amorphous Pr0.9Ta0.1O1.6 on Si; ML-r2SCAN with hybrid band edges (remark: a learned potential made the glass; this method failed a lab check; 4f levels left out); electron injection barrier 1.74 eV
a-Si0.6La0.4O1.8/GaAs interface; ML-r2SCAN with hybrid band edges (remark: a learned potential made the glass; this method failed a lab check); electron injection barrier 3.00 eV
a-Cu0.9Ga0.1O1.05/4H-SiC interface; ML-r2SCAN with hybrid band edges (remark: a learned potential made the glass; this method failed a lab check); electron injection barrier -0.59 eV
a-Zn0.6Al0.4O1.2/single-layer WS2 interface; ML-r2SCAN with hybrid band edges (remark: a learned potential made the glass; this method failed a lab check); electron injection barrier 0.92 eV